Surrogate-model predictions

| Compound | Theory | Remark | Work of separation W_sep [J/m^2] |
|---|---|---|---|
| I4/mmm Mn2Au(001) on C2/c Pd5B2(201) | ML-predicted r²SCAN+rVV10 | - | 3.31 |
| Fm-3m Ca(110) on P6222 NbGe2(10-10) | ML-predicted r²SCAN+rVV10 | - | 2.35 |
| V2GaC(0001) (P63/mmc) on NaLuS2(0001) (R-3m) | ML-predicted r²SCAN+rVV10 | this method failed a lab check: work of separation | 0.61 |
| ZrSi(001) (Cmcm) on PrMg(111) (Pm-3m) | ML-predicted r²SCAN+rVV10 | - | 2.02 |
| R32 Ni3Se2(10-11) on P63/mmc InGaO3(11-20) | ML-predicted r²SCAN+rVV10 | this method failed a lab check: work of separation | 0.94 |
| Sb(0001) on a HfSiO4(101) substrate | ML-predicted r²SCAN+rVV10 | this method failed a lab check: a work of adhesion's change between two substrates | 0.45 |
| Ce(111) on a MoN(10−11) substrate | ML-predicted r²SCAN+rVV10 | this method has passed no lab check, and failed one on pairs that react | 3.45 |
| SrCO3(001) (Pnma) on NiPS3(001) (C2/m) | ML-predicted r²SCAN+rVV10 | - | 0.4 |
| F-43m ZnSe(111)A on Immm Sr2PdO3(001) | ML-predicted r²SCAN+rVV10 | - | 0.83 |
| Al(111) on a HfSiO4(100) substrate | ML-predicted r²SCAN+rVV10 | this method failed a lab check: a work of adhesion's change between two substrates | 0.77 |
| Fd-3m HfMo2(100) on Fm-3m MnSe(100) | ML-predicted r²SCAN+rVV10 | this method failed a lab check: work of separation | 2.78 |
| W(111) (Pm-3n) on Lu(0001) (P63/mmc) | ML-predicted r²SCAN+rVV10 | - | 4.61 |